Estimates for ideal, clean interfaces

Calculations on Al(111) in contact with RuB2(110) with ML-predicted r²SCAN+rVV10 (remark: this method has passed no lab check, and failed one on pairs that react) yield a separation work of 2.83 J/m2. Calculations on tetragonal CoSn2(110) on face-centered cubic Au(100) with ML-predicted r²SCAN+rVV10 yield an ideal work of separation (W_sep) of 2.03 J/m2. Calculations on Fm-3m SnTe(100) on P-3m1 PtS2(0001) with ML-predicted r²SCAN+rVV10 yield an ideal work of separation (W_sep) of 0.41 J/m2. With ML-predicted r²SCAN+rVV10, we obtain for orthorhombic NbB(111) on rhombohedral Bi(0001) an ideal work of separation (W_sep) of 1.37 J/m2.